Machine-learning estimates, not calculations

4H-SiC, S on the C sublattice adjacent to the Cl_Si substitutional defect by ML-predicted HSE06 (remark: shallow levels aren't counted) -> ε(+2/+1) − E_V 1.37 eV